Machine-learning estimates, not calculations

With ML-predicted r²SCAN+rVV10, we obtain for the MgO(100)/AgCl(100) interface a work of separation per unit area of 0.5 J m⁻².

Calculations on the LaPd3(111)/In(101) interface with ML-predicted r²SCAN+rVV10 yield a work of separation per unit area of 2.05 J m⁻².

Calculations on the Ru7B3(10-10)/WC(10-10) interface with ML-predicted r²SCAN+rVV10 yield a work of separation per unit area of 4.75 J m⁻².

With ML-predicted r²SCAN+rVV10, we obtain for the PtGe(101)/NbIr(110) interface a work of separation per unit area of 3.97 J m⁻².

With ML-predicted r²SCAN+rVV10, we obtain for the CuGaS2(103)/CuBSe2(103) interface a work of separation per unit area of 1.42 J m⁻².

Calculations on the ErSb(100)/NbP(001) interface with ML-predicted r²SCAN+rVV10 yield a work of separation per unit area of 2.55 J m⁻².

With ML-predicted r²SCAN+rVV10, we obtain for the HfN(100)/Cr5B3(112) interface a work of separation per unit area of 3.85 J m⁻².

With ML-predicted r²SCAN+rVV10, we obtain for the tetragonal MoO2(101)/WC(10-10) interface a work of separation per unit area of 2.39 J m⁻².

Calculations on the Y4C5(100)/RbHoSe2(0001) interface with ML-predicted r²SCAN+rVV10 (remark: this method failed a lab check: work of separation) yield a work of separation per unit area of 0.39 J m⁻².

With ML-predicted r²SCAN+rVV10, we obtain for the Ba2MgWO6(111)/YTaO4(001) interface a work of separation per unit area of 1.28 J m⁻².

With ML-predicted r²SCAN+rVV10, we obtain for the MgAl2O4(110)/ThO2(110) interface a work of separation per unit area of 1.46 J m⁻².

Calculations on the Ta2C(10-10)/Li2Se(110) interface with ML-predicted r²SCAN+rVV10 (remark: this method failed a lab check: work of separation) yield a work of separation per unit area of 1.44 J m⁻².